Surrogate-model predictions

monoclinic HfO2, As_Hf-S_O complex; ML-predicted HSE06 (remark: shallow levels aren't counted); charge-state transition level (5+/7+) under the CBM 5.2 eV
monoclinic ZrO2 (P21/c), Ag on Zr's site next to Cu on Zr's site; surrogate HSE06 (remark: shallow levels aren't counted); charge-state transition level (3−/2−) referenced to the VBM 1.95 eV
4H-CSi, substitutional In on the Si site neighboring substitutional vanadium on the Si site; estimated HSE06; pairing energy (energy released on pairing) for Fermi energy at the valence band edge 0.35 eV
corundum (Al2O3), Be_Al-Y_Al complex; estimated HSE06 (remark: shallow levels aren't counted); charge-state transition level (1+/2+) referenced to the VBM 0.33 eV